Estimated by a model fitted to DFT

At the ML-estimated HSE06 level, the Hf vacancy as a nearest neighbour of N at an interstitial site in monoclinic HfO2 (space group P21/c) shows a pair binding energy (v_Hf(-4) + N_i(+2) → v_Hf–N_i(-2)) of 4.74 eV.